{"compound": "AcLaSiGeF₁₄", "space_group": "P2, No. 3", "method": "ML-r²SCAN", "effective mass of a hole (m*h) [mₑ]": 18.0}
{"compound": "Co3Ir3O2F10", "space_group": "Pna21", "method": "ML-r2SCAN+U", "effective mass of a hole (m*h) [mₑ]": 13.8}
{"compound": "Sr4ON2", "space_group": "Cmc21", "method": "ML-r²SCAN", "effective mass of a hole (m*h) [mₑ]": 2.47}
{"compound": "Fr₂PtBi₂", "space_group": "Cmcm, No. 63", "method": "ML-r2SCAN+rVV10", "effective mass of a hole (m*h) [mₑ]": 1.37}
{"compound": "K3LiAs2O7", "space_group": "C2221", "method": "ML-r²SCAN", "effective mass of a hole (m*h) [mₑ]": 13.4}
{"compound": "Ag2HgSnBr6", "space_group": "R3", "method": "ML-r2SCAN+rVV10", "effective mass of a hole (m*h) [mₑ]": 1.31}
{"compound": "Na₂OsF₇", "space_group": "P-4m2, No. 115", "method": "ML-r²SCAN", "effective mass of a hole (m*h) [mₑ]": 19.2}
{"compound": "CuZrTiO₅", "space_group": "P2₁2₁2₁, No. 19", "method": "ML-r²SCAN", "effective mass of a hole (m*h) [mₑ]": 11.9}
{"compound": "Li₂PdZr₂Se₆", "space_group": "C2/m, No. 12", "method": "ML-r2SCAN+rVV10", "effective mass of a hole (m*h) [mₑ]": 0.80}
{"compound": "Pb2O(CrO4)", "space_group": "R-3", "method": "ML-r²SCAN", "effective mass of a hole (m*h) [mₑ]": 2.49}
{"compound": "Ra₁₂Mn₆O₂₃", "space_group": "P-1, No. 2", "method": "ML-r2SCAN+U", "effective mass of a hole (m*h) [mₑ]": 16.8}
{"compound": "CsRbTl₂O₄", "space_group": "P2/m, No. 10", "method": "ML-r2SCAN+rVV10", "effective mass of a hole (m*h) [mₑ]": 2.06}